{"formula": "Nd₂SbO₅F", "sg": "No. 14", "xc": "ML-r²SCAN shifted to the HSE06 gap", "optical birefringence at 589 nm": 0.034}
{"formula": "ordered Sr₀.₂₅Ca₀.₇₅CO₃", "sg": "No. 139", "xc": "ML-r²SCAN shifted to the HSE06 gap", "optical birefringence at 589 nm": 0.155}
{"formula": "Nb₄Mn₃HfSr₁₂O₂₇", "sg": "No. 7", "xc": "ML-r²SCAN shifted to the HSE06 gap", "optical birefringence at 589 nm": 0.031}
{"formula": "Cd₂Ba₅Sb₄O₂", "sg": "No. 12", "xc": "ML-r²SCAN+rVV10 shifted to the HSE06 gap", "optical birefringence at 589 nm": 0.53}
{"formula": "CdCaAsCl", "sg": "No. 166", "xc": "ML-r²SCAN+rVV10 shifted to the HSE06 gap", "optical birefringence at 589 nm": 0.218}
{"formula": "TiCr₂ZnO₆", "sg": "No. 146", "xc": "ML-r²SCAN+U shifted to the HSE06 gap", "optical birefringence at 589 nm": 0.039}
{"formula": "ReCs₄I₆", "sg": "No. 167", "xc": "ML-r²SCAN+rVV10 shifted to the HSE06 gap", "optical birefringence at 589 nm": 0.0129}
{"formula": "NiSc₂Ge₄O₁₂", "sg": "No. 2", "xc": "ML-r²SCAN shifted to the HSE06 gap", "optical birefringence at 589 nm": 0.059}
{"formula": "Hg₂AgBS₄", "sg": "No. 31", "xc": "ML-r²SCAN shifted to the HSE06 gap", "optical birefringence at 589 nm": 0.205}
{"formula": "Tl₆TaRb₃K₄Br₁₈", "sg": "No. 83", "xc": "ML-r²SCAN+rVV10 shifted to the HSE06 gap", "optical birefringence at 589 nm": 0.027}
{"formula": "Ti₂CuSbO₆", "sg": "No. 146", "xc": "ML-r²SCAN+rVV10 shifted to the HSE06 gap", "optical birefringence at 589 nm": 0.46}
{"formula": "Na₂AgI₃", "sg": "No. 139", "xc": "ML-r²SCAN shifted to the HSE06 gap + spin-orbit coupling", "optical birefringence at 589 nm": 0.0170}
{"formula": "YSrLiCl₆", "sg": "No. 163", "xc": "ML-r²SCAN+rVV10 shifted to the HSE06 gap", "optical birefringence at 589 nm": 0.0111}
{"formula": "Sn₂O₃ (tin sesquioxide)", "sg": "No. 15", "xc": "ML-r²SCAN+U shifted to the HSE06 gap", "optical birefringence at 589 nm": 0.155}
{"formula": "Ta₂CaO₄", "sg": "No. 4", "xc": "ML-r²SCAN shifted to the HSE06 gap", "optical birefringence at 589 nm": 1.11}
{"formula": "ordered Rb₀.₂₅K₀.₅Li₀.₂₅Sn", "sg": "No. 63", "xc": "ML-r²SCAN shifted to the HSE06 gap", "optical birefringence at 589 nm": 1.08}